| Formula | Symmetry | Theory | Valence-band hole effective mass [m0] |
|---|---|---|---|
| Mn2RhTaO6 | R3 | ML-r2SCAN+U | 5 |